compound & space group & case & functional & result \\
\hline
Ca$_{4}$LuTe$_{2}$PdAu$_{2}$ & I4/mmm, tetragonal & (114) facet & ML-r2SCAN & ΔE_H* (r2SCAN) -0.52 eV \\
ZrTi$_{2}$Co$_{9}$ intermetallic & R$\bar{3}$m, rhombohedral & (0001) facet & ML-RPBE & E$_{ad}$ of O using RPBE -1.23 eV \\
TaAuSi (tantalum gold silicide) & Pnma, orthorhombic & (210) facet & ML-RPBE & E$_{ad}$ of Cl using RPBE -1.29 eV \\
Ho$_{2}$CrGe$_{4}$ (holmium chromium germanide) & P2$_{1}$/m, monoclinic & (100) facet & ML-RPBE & E$_{ad}$ of O using RPBE -1.28 eV \\
NiPdSi$_{2}$ (nickel palladium silicide) & Pmc2$_{1}$, orthorhombic & (110) facet & an ML model of the study of adsorption in HSE06+D4 (starting from r²SCAN's structures) & HSE06-D4 adsorption energy of CO -0.92 eV \\
FeCo$_{3}$ intermetallic & Immm, orthorhombic & (013) facet & ML-RPBE & E$_{ad}$ of O using RPBE -0.28 eV \\
MnFeGa$_{2}$ intermetallic & Pmmm, orthorhombic & (103) facet & ML-RPBE & E$_{ad}$ of H using RPBE -0.14 eV \\
UMg$_{3}$Pt$_{4}$ intermetallic & P4/mmm, tetragonal & (101) facet & ML-BEEF-vdW, on RPBE's structures & BEEF-vdW adsorption energy of OOH 2.22 eV \\
Rh2ZnGe & Fm-3m & (110) surface & ML-r2SCAN & r²SCAN adsorption energy of CH$_{3}$ 0.82 eV \\
LaYPdAu intermetallic & P6$_{3}$/mmc, hexagonal & (10$\bar{1}$0) facet & ML-RPBE & adsorption energy of CO calculated with the RPBE functional -1.29 eV \\
Ni$_{6}$Pd$_{3}$Au$_{2}$Si (nickel palladium gold silicide) & I$\bar{4}$2m, tetragonal & (110) facet & ML-RPBE & adsorption energy of NH calculated with the RPBE functional 0.27 eV \\
PdGe & C2/m & (100) surface & ML-RPBE & E$_{ad}$ of O using RPBE 0.88 eV \\
Rh$_{2}$Zn$_{3}$Ge (rhodium zinc germanide) & Fd$\bar{3}$m, cubic & (110) facet & an ML model of the study of adsorption in HSE06+D4 (starting from r²SCAN's structures) & hydrogen adsorption energy E$_{ads}$ at the HSE06-D4 level -0.55 eV \\
SrNiSi$_{3}$ (strontium nickel silicide) & Cmmm, orthorhombic & (131) facet & ML-r2SCAN & ΔE_O* (r2SCAN) -1.71 eV \\
TbCr4S8 & P63/mmc & (10-10) surface & ML-BEEF-vdW, on RPBE's structures & ΔE$_{ads}$ of O* (DFT, BEEF-vdW) -0.11 eV \\
U$_{9}$O$_{2}$N$_{4}$ & P$\bar{3}$c1, trigonal & (11$\bar{2}$3) facet & ML-r2SCAN & ΔE_F* (r2SCAN) -2.60 eV \\
Si8Hf4O3 & R-3m & (01-12) surface & an ML model of the study of adsorption in HSE06 (starting from r²SCAN's structures) & E$_{ads}$ of OH (HSE06) -1.55 eV \\
TiGaGe & P-62m & (11-21) surface & an ML model of the study of adsorption in HSE06 (starting from r²SCAN's structures) & E$_{ads}$(H) from HSE06 -0.42 eV \\
Ni$_{17}$LaCa$_{3}$K$_{3}$P$_{15}$ & P6$_{3}$mc, hexagonal & (10$\bar{1}$0) facet & ML-RPBE & adsorption energy of CO calculated with the RPBE functional -1.11 eV \\
Dy2Mo3O12 & P-421m & (201) surface & ML-r2SCAN & r²SCAN adsorption energy of H$_{2}$O -1.27 eV \\
Co$_{4}$Ge$_{3}$Se$_{5}$ & Pca2$_{1}$, orthorhombic & (010) facet & an ML model of the study of adsorption in HSE06 (starting from r²SCAN's structures) & E$_{ads}$ of CO (HSE06) -1.31 eV \\
Zr$_{9}$V$_{8}$Si$_{12}$Ag$_{3}$ & I$\bar{4}$2m, tetragonal & (110) facet & ML-r2SCAN & ΔE_H* (r2SCAN) -1.12 eV \\
Fe$_{3}$Zr$_{2}$Ge (iron zirconium germanide) & P$\bar{3}$m1, trigonal & (01$\bar{1}$3) facet & an ML model of the study of adsorption in HSE06+D4 (starting from r²SCAN's structures) & HSE06-D4 adsorption energy of CO -2.91 eV \\
Hf$_{3}$Al$_{2}$Au$_{3}$N$_{9}$ (hafnium aluminum gold nitride) & Pmc2$_{1}$, orthorhombic & (111) facet & an ML model of the study of adsorption in HSE06 (starting from r²SCAN's structures) & E$_{ads}$(S) from HSE06 -0.93 eV \\